# A fitted model's guesses for real and hypothetical materials

When the AlAs₁₋ₓSbₓ (x = 0.9375)–InₓAl₁₋ₓAs (x = 0.75) heterointerface on a (001) InP substrate is calculated with ML-HSE06 + SOC (remark: this method failed a lab check), the electron barrier from the first layer into the second is -0.7 eV.